These calculated values have been blurred a little, so none is exact

When Mg on Ti's site next to Y on Ti's site in anatase TiO2 is calculated with approximate HSE06 (remark: the host may rearrange around Mg_Ti–Y_Ti(0)), the CBM-referenced depth of ε(0/-1) is 2.08 eV. We ran approximate HSE06 on the fluorine vacancy in fluorite CaF2 and found that its energy of the +1/0 transition below the conduction band bottom is 1.78 eV. We ran approximate HSE06 on Ta replacing a Hf atom next to an extra, interstitial H atom in monoclinic HfO2 and found that its -1/-2 thermodynamic level below the CBM is 0.63 eV. When F on O's site next to N on O's site in θ-Al2O3 is calculated with approximate HSE06, the ε(0/-2) measured down from the conduction band edge is -0.12 eV. When the Mg_Si substitutional defect adjacent to Ge on the Si sublattice in alpha-quartz SiO2 in P3221 is calculated with approximate HSE06, the -1/-2 thermodynamic level below the CBM is 5.05 eV. When substitutional vanadium on the Si site in 4H-SiC is calculated with approximate HSE06, the Ec − ε(0/-) is 1.22 eV.